# Estimates from a network trained on simulations for materials that may not exist

1. Cs3CoF5 (space group P21): ML-r²SCAN+U shifted to the HSE06 gap n at 589 nm 1.5
2. Zn2GaLaAs2O2 (space group P4mm): ML-r²SCAN shifted to the HSE06 gap n at 589 nm 3.4
3. Hf3P2N2 (space group C2): ML-r²SCAN shifted to the HSE06 gap n at 589 nm 3.9
4. Cr3CO5 (space group P2_1): ML-r²SCAN shifted to the HSE06 gap n at 589 nm 2.7
5. CaAs2O6 (space group C2/c): ML-r²SCAN+U shifted to the HSE06 gap n at 589 nm 1.7
6. Sn4V3Ca2P6O29 (space group I-4): ML-r²SCAN+U shifted to the HSE06 gap n at 589 nm 1.9
7. DyCoSr3O6 (space group R-3c): ML-r²SCAN+U shifted to the HSE06 gap n at 589 nm 2.0
8. Sr4Te3O (space group P2/c): ML-r²SCAN+rVV10 shifted to the HSE06 gap n at 589 nm 2.4
9. MgCoSn2Tc3P6O24 (space group P1): ML-r²SCAN+U shifted to the HSE06 gap n at 589 nm 1.9
10. TcTlCl4 (space group P-1): ML-r²SCAN+rVV10 shifted to the HSE06 gap n at 589 nm 2.5
11. CaSrFrBr5 (space group C2/c): ML-r²SCAN+U+rVV10 shifted to the HSE06 gap n at 589 nm 1.7
12. C11H22FBrO2 (space group P21): ML-r²SCAN+rVV10 shifted to the HSE06 gap n at 589 nm 1.6
13. InPtAgO4 (space group Imma): ML-r²SCAN shifted to the HSE06 gap n at 589 nm 2.6
14. HfFr2Br5Cl (space group I4mm): ML-r²SCAN+rVV10 shifted to the HSE06 gap n at 589 nm 1.9
15. C22H28Cl4O6 (space group P-1): ML-r²SCAN+rVV10 shifted to the HSE06 gap n at 589 nm 1.7
16. Y2LiPN4 (space group I-42m): ML-r²SCAN shifted to the HSE06 gap n at 589 nm 2.4